These calculated values have been blurred a little, so none is exact

When a nearest-neighbor pair of a N_i interstitial and N at a C site in 4H-SiC is calculated with approximate HSE06 (remark: N_i can rearrange into a lower defect), the energy released by the reaction N_C(+1) + N_i(+1) → N_C–N_i(+2) is -0.65 eV.
We ran approximate HSE06 on one H atom in an interstitial position and a vacancy on the N sublattice on neighbouring sites in h-BN (space group P63/mmc) and found that its binding energy (Fermi level at the conduction band's bottom) is 0.48 eV.